Machine-learning estimates for materials that may not exist:

crystal, functional, remark, n-type SBH [eV]
interface between V and 3C-SiC(001), ML-r2SCAN with HSE06 band edges, this method failed a lab check, 0.2